compound, method, remark, electron barrier [eV]
amorphous Al0.6Ta0.4O1.9 on Si3Ge, ML-r2SCAN with hybrid band edges, a learned potential made the glass; this method failed a lab check, 1.30